Crystal & Functional & Remark & n-SBH [eV] \\
\hline
c-BN(001) contacted by molybdenum monoboride & ML-r²SCAN with HSE06 band edges & this method failed a lab check & 3.13 \\
aluminum antimonide (110) contacted by ScCu & ML-r²SCAN with HSE06 band edges & this method failed a lab check & 0.67 \\
cadmium selenide (0001) contacted by Sr$_{5}$Si$_{3}$ & ML-r²SCAN with HSE06 band edges & this method failed a lab check & -0.47 \\
zinc telluride (110) contacted by HfZn$_{2}$ & ML-r²SCAN with HSE06 band edges & this method failed a lab check & 1.03 \\
germanium(110) contacted by lanthanum monosulfide & ML-r²SCAN with HSE06 band edges & this method failed a lab check & 0.74 \\
c-BN(110) contacted by Pd$_{5}$B$_{2}$ & ML-r²SCAN with HSE06 band edges & this method failed a lab check & 2.55 \\
indium arsenide (100) contacted by ErAu & ML-r²SCAN with HSE06 band edges & this method failed a lab check; 4f levels left out & -0.66 \\
Cd$_{2}$SeTe(110) contacted by TaNi$_{2}$Ga & ML-r²SCAN with HSE06 band edges & this method failed a lab check & -0.19 \\
zinc oxide (0001) contacted by NbGa$_{3}$ & ML-r²SCAN with HSE06 band edges & this method failed a lab check & -0.01 \\
3C-SiC(110) contacted by NbRh & ML-r²SCAN with HSE06 band edges & this method failed a lab check & 0.63 \\
diamond(100) contacted by AuGa & ML-r²SCAN with HSE06 band edges & this method failed a lab check & 4.65 \\
VRh on β-Ga2O3(010) & ML-r²SCAN with HSE06 band edges & this method failed a lab check & 0.32 \\